Estimates, from a fitted model

# ML-estimated thermal conductivity [W/(m K)]; ML-estimated characteristic Debye temperature [K]
Tl₃ScS₃ = 0.68 157
Rb₈GeSe₆ (Pna2₁) = 0.59 145
Ta₂PbS₆ = 1.9 211
Ag₅RbTe₃ = 0.19 136
AgHg₂AlSe₄ = 0.50 165
Ba₂GeS₂O₂ = 1.4 247
Zn₂Sn₀.₉Si₀.₁ = 29 255
PrSn3I12Br3 = 0.34 107
KYMo₂O₈ = 3.1 321
OsCoBi (F-43m) = 9 206
YPdMg (F-43m) = 15 224
RbGaSe₂ = 1.5 174
RbBa₂Te₃ = 1.3 143
SeF4 = 1.3 184
Cs₂Na₄Fe₄F₁₅ = 1.5 347
Rb₃La₃Cd₃GeSe₁₀ = 0.62 178